Rough figures, taken from calculations and perturbed at random

approximate r2SCAN predicts that migration of the tungsten interstitial in polar orthorhombic hafnium dioxide (q=+6) has a migration barrier along [0 0 1] of 2.38 eV.

approximate HSE06 predicts that a vacancy of C next to a vacancy of Si in 4H-SiC [P63mc] has a (-1/-2) charge transition level above the VBM of 1.95 eV.

approximate HSE06 predicts that lithium at the aluminum position complexed with titanium at the aluminum position (LiAl–TiAl) in 2H-aluminum nitride has a pair binding energy (Li_Al^{-2} + Ti_Al^{0} -> (Li_Al–Ti_Al)^{-2}, positive if bound) of 0.42 eV.

approximate HSE06 gives tin at the silicon position complexed with zirconium at the silicon position (SnSi–ZrSi) in alpha-quartz silicon dioxide [P3221] a pair binding energy (Sn_Si^{0} + Zr_Si^{0} + h⁺ -> (Sn_Si–Zr_Si)^{+1}, positive if bound) of -0.01 eV.